However they are worded, all statements below give machine-learned estimates of the named method's results, not calculations or measurements. Some random noise has been added.

Using estimated r²SCAN, we find that the interfacial dopant segregation energy for substitutional germanium on the Si site placed at the a-Hf0.6Mg0.4O1.6-on-Si(001) interface (remark: an idealized interface; a learned potential made the glass) is about -0.22 eV.
In estimated r²SCAN, the interface segregation energy (referenced to the dopant inside the semiconductor, negative if the best interface site attracts it) associated with a single sulfur atom replacing Ge at the interface of Ir (fcc) on Ge(001) (remark: an idealized interface) is about -2.6 eV.
We report the estimated HSE binding energy of the complex (neutral defects, positive means attraction) for substitutional Bi on the S site adjacent to substitutional O on the S site in 2H-WS<sub>2</sub> (P6<sub>3</sub>/mmc) as -0.10 eV.
Applied to an interface holding 8.0 nitrogen atoms per square nanometre between Mo(110) and rock salt-structured NbC(001) (remark: this method has passed no lab check, and failed one on pairs that react), estimated r²SCAN+rVV10 gives the interfacial work of separation (both surfaces relaxed, impurity retained by the one that binds it more strongly) as 2.0 J m-2.
Our estimated HSE estimate of the total binding energy for a vacant site bordered by one C and two Ge in substitutional positions in silicon (remark: all defects neutral) is 1.3 eV.
In the estimated r²SCAN+rVV10 description of Ga(010)/FeB-structured TiSi(001) with an amount of boron equivalent to 1.56 ML between film and substrate (remark: this method has passed no lab check, and failed one on pairs that react), the work of adhesion (energy per area to part the interface into relaxed surfaces, leaving the impurity where the energy is lower) is about 1.8 J m-2.
Estimated binding energy Eb for neutral defects (energy cost of separating the pair) for the N_i–N_i center in α-germanium (estimated HSE): 1.53 eV.
